Estimates from a network trained on simulations for real and hypothetical materials (not calculations)

At the ML-r²SCAN level, amorphous Ge–Hf–Al–Si–O–N (22.1 at.% Ge, 6.9 at.% Hf, 4 at.% Al, 3.3 at.% Si, 50.4 at.% O and 13.4 at.% N) (remark: a learned potential made the glass) shows a static relative permittivity εr of 10.3.
According to ML-r²SCAN+rVV10, without spin-orbit coupling, over all directions, Rb6P4Pd2Se12S3 (space group P1, No. 1) has a conduction-band effective mass of 1.84 m0.
At the ML-r²SCAN level, In2Li2SiSe6 (space group Cc, No. 9) shows an optical permittivity ε_opt of 5.55.
At the ML-r²SCAN level, Ni8Si (space group I4/mmm, No. 139) shows a room-temperature resistivity of 5.3 μΩ cm.